Within ML-G0W0 with spin-orbit coupling, CrAl₂Bi₈Si₉O₃₆ (space group P2₁/m, #11) is found to have a predicted band gap Eg of 2.79 eV.

the (111) face-centered cubic Zn surface was studied in ML-DFT (r2SCAN), where its surface energy equals 0.55 J m⁻².

ML Sb₂Te₃ on a Cr (100) electrode was studied in ML-r²SCAN+rVV10, where its unrelaxed separation energy per unit area equals 4.48 J m⁻².

the (214) Sc₃AuGd₄ surface (space group P4/mmm, #123) was studied in ML-DFT (r2SCAN), where its surface energy equals 1.03 J m⁻².